Estimates, from a fitted model

ML-estimated energy of formation [eV per atom]:
Fe4O7 -1.58
Sm4Er2O9 -3.82
BrO -0.07
ScN6 0.05
Cr1.83Ga0.15Se3 -0.71
Cr2Se3O12 -1.20
AgCoS2 -0.39
Cl0.1I0.9S1.96 [#205] -0.03
BiN [R3m] 0.33
Nd2AsBH2O6 -2.53
SeO -0.55
Ca3AsBr9 -1.69
Ag3C 0.53
Co2In2O5 -1.62
Cs5PCl2 [#225] -1.27
Al0.89Ga0.1B1.9 -0.11
Mg9Sb2As4 -0.66
LuBr3 -2.12
Ta2FCo3 -0.74
NaGdCl4 -2.46
Sb2S -0.18
NiGeBr6 -0.69
TlHfSe -0.83
Li3TbF6 -3.67
CdCs4Cl6 -2.08
AlBa3S4F [#62] -2.49
TbLa3TeH3Br7 -1.88
Fe2Mn2O7 -1.78
Dy2Sn2S7 -1.35
HfAl2.2Zn0.8 -0.43
PbAlMgO4F [#15] -2.51
Mg0.22Zn0.78O -2.09